Predictions of a model fitted to DFT (not simulated directly)

crystal, space group, functional, ε_2 at 633 nm
Tm4Fe7Ge6, Aea2, ML-r2SCAN meta-GGA, 19.6
Y2RhGa, Amm2, ML-r2SCAN meta-GGA, 16.5
LaRh3, R-3m, ML-r2SCAN meta-GGA, 28.5
Zr6Zn12Si7Au4, R32, ML-r2SCAN meta-GGA, 24.7
Sr2Ca2Zn4Cu4BPd6, P-3m1, ML-r2SCAN meta-GGA, 11.1
V2WS6, C2/m, ML-r2SCAN+rVV10, 11.7
MgHfRhPd, F-43m, ML-r2SCAN meta-GGA, 7.9
LaScNi2Si4, Amm2, ML-r2SCAN meta-GGA, 18.7
Ag3Mg3RhIrAu, P-6, ML-r2SCAN meta-GGA, 17.1
CaCu4Zn, F-43m, ML-r2SCAN meta-GGA, 16.4
LaGaZn10, Pmmm, ML-r2SCAN meta-GGA, 34.7
Au9AlGe2, P4/mmm, ML-r2SCAN meta-GGA, 17.3